Estimated by a model fitted to DFT

Mo3Ga(111)/Ru(10-10) stack by ML-predicted r2SCAN+rVV10 -> work of separation 5.12 J/m²
Y(0001) deposited on YB2(10−11) by ML-predicted r2SCAN+rVV10 (remark: this method has passed no lab check, and failed one on pairs that react) -> work of separation 2.57 J/m²
Ga(111)/Ni(110) stack by ML-predicted r2SCAN+rVV10 -> work of separation 4.04 J/m²
BaAgP(10-10)/BeO(11-20) stack by ML-predicted r2SCAN+rVV10 -> work of separation 0.4 J/m²
SrGa4(103)/PrHg(100) stack by ML-predicted r2SCAN+rVV10 -> work of separation 1.97 J/m²
Ti3AlN(100)/LaYO3(001) stack by ML-predicted r2SCAN+rVV10 (remark: this method failed a lab check: work of separation) -> work of separation 1.82 J/m²
Ir2Si(010)/Sr3BiN(110) stack by ML-predicted r2SCAN+rVV10 (remark: this method failed a lab check: work of separation) -> work of separation 1.46 J/m²
Pd(001) deposited on LaInO3(010) by ML-predicted r2SCAN+rVV10 (remark: this method failed a lab check: a work of adhesion's change between two substrates) -> work of separation 2.06 J/m²
Fddd TiSi2(111) on Im-3m W(100) by ML-predicted r2SCAN+rVV10 -> work of separation 4.99 J/m²
Ti(10-10)/Co2B(211) stack by ML-predicted r2SCAN+rVV10 -> work of separation 5.3 J/m²
IrGe4(10-10)/InF3(01-12) stack by ML-predicted r2SCAN+rVV10 (remark: this method failed a lab check: work of separation) -> work of separation 0.91 J/m²
AuSn(10-10)/ε-GaSe(0001) stack by ML-predicted r2SCAN+rVV10 (remark: this method failed a lab check: work of separation) -> work of separation 0.29 J/m²
ZrSiS(001)/BaGeF6(11-20) stack by ML-predicted r2SCAN+rVV10 (remark: this method failed a lab check: work of separation) -> work of separation 0.38 J/m²
PtGe2(010)/CoGe(110) stack by ML-predicted r2SCAN+rVV10 -> work of separation 2.82 J/m²
cubic CuI(100)/SnF3(100) stack by ML-predicted r2SCAN+rVV10 -> work of separation 0.39 J/m²
P4/nmm BiOI(001) on Fm-3m Rb2SnCl6(110) by ML-predicted r2SCAN+rVV10 -> work of separation 0.13 J/m²
SrZnF4(001)/Ba2HfS4(001) stack by ML-predicted r2SCAN+rVV10 -> work of separation 0.65 J/m²
R-3 ZnSnF6(01-12) on Pbca HfO2(011) by ML-predicted r2SCAN+rVV10 -> work of separation 0.9 J/m²
Pm-3m ThRh3(110) on P4/mmm FePt(101) by ML-predicted r2SCAN+rVV10 -> work of separation 3.67 J/m²
Ti2GaN(0001)/MgB2(10-11) stack by ML-predicted r2SCAN+rVV10 -> work of separation 4.04 J/m²
Tl(0001)/ScPt(111) stack by ML-predicted r2SCAN+rVV10 -> work of separation 1.75 J/m²
ZnSe(111)B/KHoS2(0001) stack by ML-predicted r2SCAN+rVV10 -> work of separation 0.78 J/m²
Zr(0001) on Sn-ended CaSnO3(010) (orthorhombic perovskite structure) by ML-predicted r2SCAN+rVV10 (remark: this method failed a lab check: a work of adhesion's change between two substrates) -> work of separation 5.12 J/m²
FeB(210)/Co2FeAl(100) stack by ML-predicted r2SCAN+rVV10 -> work of separation 4.23 J/m²